Estimates, from a fitted model

# ML-estimated low-frequency dielectric constant; ML-estimated highest phonon frequency ω_max [cm⁻¹]; ML-estimated forbidden gap [eV]
Zn0.96Mn0.04In2S4 is 13, 370, 2.64
BeRhSiO4(OH) is 6.6, 2000, 3.20
AgFe3O5 is 16, 690, 1.84
LuFe0.7Mn0.3O3 is 21, 670, 1.49
RbAlW2O8 is 6.4, 1000, 4.76
BiSb2Br3Cl10 is 6.7, 390, 2.36
Ba2Ti7O16 is 44, 890, 3.27
K2.7Rb0.3N is 9, 310, 1.01
Sr5Mo2As2O15 [No. 164] is 12, 950, 3.47
Li0.25K0.75F is 6.2, 290, 10.71
SiRuO4 is 11, 970, 1.40
Tm4Lu2ZnO10 is 14, 680, 5.08
SnI3 is 9, 180, 2.36
Eu0.58Ca0.42MnO3 is 25, 670, 1.18
Be0.26Zn0.74O is 8, 730, 4.07
KYO2 is 12, 470, 6.05